Machine-learning estimates for known or invented materials.

crystal & symmetry & method & shear modulus [GPa] \\
\hline
Co2 Ga4 Ni1 & I4/mmm & ML-DFT (r2SCAN) & 72 \\
Cr12 Ge18 Ho2 Sr3 Zn6 & P$\bar{6}$m2 & ML-DFT (r2SCAN) & 63 \\
Cu3SnS4 & Pmn21 & ML-r2SCAN+rVV10 & 27.0 \\
I7 Na5 Sr1 & Cm & ML-r2SCAN+rVV10 & 7.6 \\
Ti4ZrO10 & P-421m & ML-DFT (r2SCAN) & 88 \\
Li23 Mn12 N23 & P1 & ML-DFT (r2SCAN) & 55 \\
Ag1 Al1 Ti4 & P4/mmm & ML-r2SCAN+rVV10 & 57 \\
VO$_{2}$Cl·H$_{2}$O & Pc & ML-r2SCAN+rVV10 & 20.3 \\
Zr3TiAl8 & R3m & ML-DFT (r2SCAN) & 103 \\
Cu14 Mg17 Pd7 Si4 & Fm$\bar{3}$m & ML-DFT (r2SCAN) & 45.8 \\
Hg1 Mo3 Pd1 Ta1 & P2/m & ML-DFT (r2SCAN) & 56 \\
Mo1 O16 Zr7 & P1 & ML-DFT (r2SCAN) & 102 \\
Ni1 Si1 V1 Zn1 & F$\bar{4}$3m & ML-DFT (r2SCAN) & 58 \\
Cu1 H1 Rh1 & Cmcm & ML-DFT (r2SCAN) & 66 \\
C1 Dy1 Rh1 & Pnma & ML-DFT (r2SCAN) & 55 \\
double perovskite Ba$_{2}$ErRuO$_{6}$ & - & ML-DFT (r2SCAN) & 89 \\